Surrogate-model predictions

| compound | functional | remark | work per unit area to separate the interface into two free surfaces [J m⁻²] |
|---|---|---|---|
| cubic Laves phase HfMo<sub>2</sub>(110)/HfO<sub>2</sub>(010) [Pbca] junction | ML-r²SCAN+rVV10 | this method failed a lab check: work of separation | 2.67 |